Approximate values from a learned model:

formula	symmetry	system	functional	remark	result
CdH₄P₂O₈ (11̄0) surface	P1̄	-	ML-r2SCAN+rVV10	-	surface energy σ 0.46 J m⁻²
ordered In₀.₅Ga₀.₅P	P4̄m2	phosphorus antisite on the indium site, at the allowed chemical potentials that minimize its formation energy	ML-r2SCAN with HSE06 band edges	further charges may be stable	formation energy ΔE_f with the Fermi level at the center of the bandgap 1.71 eV